1. Ir(001)/rutile-type MgF₂(100): ML-r2SCAN+rVV10 with HSE06 band edges n-type barrier height 3.59 eV
2. Ir(111)/rock salt-type KBr(001): ML-r2SCAN+rVV10 with HSE06 band edges n-type barrier height 3.00 eV